1. monoclinic trisodium orthoborate (Na3BO3) [#14], vacant oxygen site (VO): ML-DD-RSH-CAM (remark: further charges may be stable) (1+/0) level relative to the valence band maximum 4.99 eV
2. orthorhombic Sr8Zn3Cu6Pd5Pt6 [#65]: ML-r2SCAN meta-GGA shear elastic modulus 32.9 GPa
3. β-Al0.25In0.25Ga1.5O3/β-(AlxIn1−x)2O3 (x = 0.75) heterostructure on a (010) β-Ga2O3 substrate: an ML model of a dielectric-dependent hybrid with spin–orbit coupling (remark: this method failed a lab check) ΔE_c (second layer relative to the first layer) 0.82 eV
4. rhombohedral TlLuTe2 [#166], fluorine at the tellurium position (FTe): ML-HSE06 hybrid DFT (remark: further charges may be stable) (1+/0) level relative to the valence band maximum 0.70 eV